Estimates, from a fitted model

For each compound: ML-estimated bulk modulus [gigapascals]; ML-estimated formation enthalpy [eV/atom]; ML-estimated Young's modulus [GPa]
STm$_{12}$ 51 -0.38 71
HoNiS$_{3}$ 90 -1.4 107
Zn$_{3}$Sn 64 0.00 55
Co(BrO$_{3}$)$_{2}$ 23.9 -0.27 39.3
KGaSi$_{2}$O$_{6}$ 75 -2.8 120
AlCu0.99Ag0.01Se2 74 -0.79 75
CeSc$_{3}$ 45.7 -0.10 61
RhN$_{5}$O$_{14}$ 14.3 -0.27 22.6
NiCoSe 107 -0.23 111
Cd2Os2S0.28O6.72 162 -1.3 142
BaNi$_{2}$Ge$_{9}$ 80 -0.26 105
Cr$_{2.76}$Co$_{0.24}$P$_{2}$O$_{8}$ 101 -2.3 135
AgZnAsO$_{4}$ 63 -1.4 46.8
PtIn$_{0.05}$Mg$_{1.95}$ 80 -0.67 97
Mn$_{0.47}$Fe$_{0.53}$S 63 -0.76 73
Te$_{4}$As$_{2}$O$_{13}$ (#14) 36.1 -1.2 62
Sr$_{3}$BSbO$_{3}$ 51 -2.5 77
TmTi 63 -0.04 81
Ni$_{2}$Mo$_{3}$C$_{0.5}$N$_{0.5}$ 339 -0.16 346
Cu$_{3}$Ga 129 -0.13 124
Ru0.96La0.04O1.971 265 -1.2 257
ZrCrTe$_{3}$ 38.9 -0.75 54
Ba4MnNbO8 103 -3.0 135
Mg$_{2}$AgCl$_{5}$ 32.0 -1.8 32.4
Al2Ir 178 -0.8 250
C1.6Ba0.4N 29.7 -0.15 29.4
HoPdSb (#62) 96 -1.2 116
CsZn(SO4)Br (C2/c) 21.3 -1.8 28.9
BaSm$_{2}$Al$_{2}$O$_{7}$ 157 -3.6 239
Cu2LuGe2 107 -0.48 132
Sr2LiTaWO8 106 -2.9 146
SiRh$_{3}$ (#194) 250 -0.55 248